Properties predicted by machine learning (not calculations)

Crystal	Space group	Case	Functional	Remark	Result
laurionite-type strontium hydroxide iodide(101) slab	-	from the bulk band edges	ML-r2SCAN+rVV10	-	ionization energy 6.3 eV
Be2SiON2	Cmc21	-	ML-r2SCAN	-	static dielectric constant 8
LaY14In	Amm2	-	ML-r2SCAN	-	phonon-limited resistivity at 300 K 179 μΩ cm
NiSb2 on Si(110), with segregated Zr	-	-	ML-r2SCAN with HSE06 band edges	this method failed a lab check	electron barrier 0.5 eV
orthorhombic iron rhodium boride (Fe3RhB2)	#42	-	ML-r2SCAN	-	bulk modulus 236 GPa
Hf17.4Al14.6W2.8O65.2 glass	-	-	ML-r2SCAN with HSE06's shift	a learned potential made the glass; this method failed a lab check	estimated Tauc gap 4.4 eV
single-layer MoS2/Al2Ti2O7 interface	-	-	ML-r2SCAN with hybrid band edges	a learned potential made the glass; this method failed a lab check	electron barrier 1.0 eV
largely disordered Al3Pt on amorphous HfO2	-	-	ML-r2SCAN	a learned potential made the glass	unrelaxed work of separation 2.5 J/m²
orthorhombic nickel indium sulfide (Ni6InS2)	#59	-	ML-LDA	-	estimated band gap 0.0 eV
face-centered cubic platinum	-	Cu at infinite dilution	ML-r2SCAN	-	heat of solution from its element -0.4 eV
hexagonal Sc-Mg-Au compound Sc3MgAu4	#189	-	ML-r2SCAN	-	shear modulus 30 GPa
interface of InAs0.0625P0.9375 with InAs0.125P0.875, coherently strained to (001)-oriented AlAs	-	-	ML-HSE06 with spin–orbit coupling	this method failed a lab check	electron barrier from the first layer into the second 0.0 eV
ZrP2O7	R3	at 300 K	ML-r2SCAN	-	isotopically pure lattice thermal conductivity 1.6 W/(m K)
tetragonal gold magnesium aluminum sulfide (AuMgAl2S4)	#121	H_i center, in the growth environment that most promotes this defect	ML-r2SCAN with HSE06 band edges	further charges may be stable	formation energy with Fermi level in mid gap 1.3 eV
TiH2/Cd2SeTe(001) Schottky contact	-	-	ML-r2SCAN with HSE06 band edges	this method failed a lab check	electron barrier -0.1 eV
tetragonal HgGeTe3	#122	-	ML-HSE06	-	estimated band gap 0.8 eV
amorphous Ge18Si7Te75	-	-	ML-r2SCAN+D3	a learned potential made the glass	estimated gap without tail states 1.0 eV
tetragonal Ir-Cu-Ga compound IrCu2Ga7(101) slab	#128	-	ML-r2SCAN	-	work function 4.3 eV
TiNi/AlGaN2(000-1) Schottky contact	-	-	ML-r2SCAN with HSE06 band edges	this method failed a lab check	electron barrier 1.3 eV
CuPdPtRh3W	P1	-	ML-r2SCAN	-	plasma frequency 3.7 eV
Na3SeF	Pm-3m	-	ML-r2SCAN	-	hole mass 1.4 m_e
titanium-nitrogen glass (53 at.% Ti and 47 at.% N, 2.617 g/cc)	-	-	ML-r2SCAN+rVV10	a learned potential made the glass	Young's modulus 245 GPa
rhombohedral potassium actinium selenide (KAcSe2)	#166	-	ML-r2SCAN+rVV10	without LO-TO splitting	highest zone-center phonon frequency 156 cm-1
β-K2SO4(100)/cubic GeTe(100) heterostructure, fit 2	-	-	ML-r2SCAN+rVV10 with HSE06 band edges	-	valence offset (film less substrate) -2.9 eV
rhombohedral BeGaAsS	#160	-	ML-r2SCAN+rVV10	-	mean lattice thermal conductivity with one isotope of each element at 300 K by the Boltzmann equation in r2SCAN 40 W/(m K)
orthorhombic TlF(001) contacted by cubic ScSe(100)	-	-	ML-r2SCAN+rVV10 with HSE06 band edges	this method failed a lab check	electron barrier 0.1 eV
monoclinic SnIrSeF7	#5	-	ML-PBEsol+U	without LO-TO splitting	highest zone-center phonon frequency 635 cm-1
interface of β-Al1.5Ga0.5O3 with β-AlIn0.5Ga0.5O3, coherently strained to (010)-oriented β-Ga2O3	-	-	an ML model of a dielectric-dependent hybrid with spin–orbit coupling	this method failed a lab check	electron barrier from the first layer into the second -1.4 eV
4H-SiC/Ti0.8B0.2O1.63N0.18 interface	-	-	ML-r2SCAN with hybrid band edges	a learned potential made the glass; this method failed a lab check	electron barrier -0.4 eV
tetragonal Co6Ag5Zn2Ga2Ge3	#123	-	ML-PBEsol	-	phonon-limited resistivity at 300 K 16 μΩ cm
CaTi(AsO4)2	C2/m	-	ML-r2SCAN	-	mean electron effective mass 2.0 m_e
orthorhombic cadmium aluminum tin antimonide (CdAl2SnSb4)	#62	-	ML-r2SCAN+rVV10	-	bulk modulus 49 GPa